{"compound": "monoclinic Bi2CoAlO6", "space_group": "No. 15", "method": "ML-r²SCAN+U", "bulk modulus K [GPa]": 153}
{"compound": "rhombohedral Li2SrZn2Ge2", "space_group": "No. 166", "method": "ML-r²SCAN", "bulk modulus K [GPa]": 49.6}
{"compound": "tetragonal Li4LaGe2", "space_group": "No. 136", "method": "ML-GGA-PBEsol", "bulk modulus K [GPa]": 41.9}
{"compound": "monoclinic Sr8Fe8Si6SnPo7O42", "space_group": "No. 3", "method": "ML-r²SCAN+U", "bulk modulus K [GPa]": 90}